Task: estimate the ML-r²SCAN result for Ba$_{2}$TaN$_{3}$ (Cmce) (remark: without LO-TO splitting).
Answer: highest-frequency Γ mode without LO–TO splitting 893 1/cm